Compound, Method, Remark, Electron barrier from the first layer into the second [eV]
Hg₀.₆₈₇₅Zn₀.₁₈₇₅Cd₀.₁₂₅Te/CdS₁₋ₓTeₓ (x = 0.75) on a (110) InSb substrate, ML-HSE06+SOC, this method failed a lab check, 0.43
In₀.₂₅Al₀.₁₂₅Ga₀.₆₂₅N/GaN on a (101̄0) GaN substrate, ML-HSE06+SOC, this method failed a lab check, 0.46
Ge/Ge on Si(001), ML-HSE06+SOC, this method failed a lab check, -0.01
In0.875Al0.125As/AlAs on GaSb(001), ML-HSE06+SOC, this method failed a lab check, 0.64
InₓAl₁₋ₓN (x = 0.125)/In₀.₁₂₅Al₀.₇₅Ga₀.₁₂₅N on a (101̄0) In₀.₃₁₂₅Al₀.₆₈₇₅N substrate, ML-HSE06+SOC, this method failed a lab check, -0.13
InₓGa₁₋ₓAs (x = 0.25)/In₀.₃₁₂₅Al₀.₆₈₇₅P₀.₈₇₅Sb₀.₁₂₅ on a (110) Ge substrate, ML-HSE06+SOC, this method failed a lab check, 0.22
AlAs₁₋ₓSbₓ (x = 0.5625)/AlAs₁₋ₓSbₓ (x = 0.625) on a (001) In₀.₈₁₂₅Al₀.₁₈₇₅As substrate, ML-HSE06+SOC, this method failed a lab check, 0.04
In0.875Al0.125P/Al0.4375Ga0.5625As on GaAs(001), ML-HSE06+SOC, this method failed a lab check, 0.37
InAs0.875Sb0.125/In0.1875Al0.8125Sb on In0.25Ga0.75As(001), ML-HSE06+SOC, this method failed a lab check, 0.77
ZnS₀.₀₆₂₅Se₀.₈₁₂₅Te₀.₁₂₅/InₓGa₁₋ₓP (x = 0.0625) on a (110) GaAs substrate, ML-HSE06+SOC, this method failed a lab check, 0.05
GaAs0.4375Sb0.5625/MgSe on MgSe0.5Te0.5(001), ML-HSE06+SOC, this method failed a lab check, 0.74
GaAs₁₋ₓPₓ (x = 0.125)/Al₀.₁₂₅Ga₀.₈₇₅As₀.₈₁₂₅Sb₀.₁₈₇₅ on a (110) In₀.₅₆₂₅Ga₀.₄₃₇₅As substrate, ML-HSE06+SOC, this method failed a lab check, 0.17